Surrogate-model predictions

[ML-r²SCAN+rVV10] WC-type MoP(101̄1) on trigonal SrMg₂Sb₂(0001) (remark: this method failed a lab check: work of separation): interface separation energy = 1.9 J m⁻²
[ML-r²SCAN+rVV10] fcc Pt(111) on rhombohedral KYS₂(0001) (remark: this method failed a lab check: work of separation): interface separation energy = 0.4 J m⁻²